Approximate values from a learned model for possibly hypothetical materials (not first-principles results)

| formula | symmetry | system | functional | remark | result |
|---|---|---|---|---|---|
| tetragonal K9In3BS10 | #87 | - | ML-r2SCANh | - | low-frequency dielectric constant 8.2 |
| hexagonal ordered W0.5Mo0.5Se2 | #187 | Ni_W center | ML-HSE06 | further charges may be stable | ε(+/0) − Ev 0.22 eV |
| amorphous 88.9SiO2·6.1La2O3·5Al2O3 | - | - | ML-HSE06 | a learned potential made the glass | estimated energy gap including band tails 5.84 eV |
| monoclinic BeThN2 | #4 | - | ML-r2SCAN | - | formation enthalpy -1.54 eV atom⁻¹ |
| orthorhombic NaAlSn5 | #36 | - | ML-HSE06 | - | estimated bandgap energy 0.17 eV |
| monoclinic NbMoO4 | #13 | for T = 300 K | ML-r2SCAN+U | - | isotopically pure κph 13.1 W/m-K |
| cubic ScOs2 | #227 | (111) facet | ML-r2SCAN+rVV10 | - | vacuum work function 3.11 eV |
| Y2Hf4B3Sb3 | I23 | (301) surface | ML-r2SCAN | - | vacuum work function 3.80 eV |